Properties predicted by machine learning (not calculations):

With an ML model of a dielectric-dependent hybrid+SOC, we obtain for the PbZrO3/Ba0.5Pb0.5Zr0.5Ge0.5O3 heterojunction (substrate: KNbO3(001)) (remark: this method failed a lab check) a hole barrier from the first layer into the second of 0.34 eV.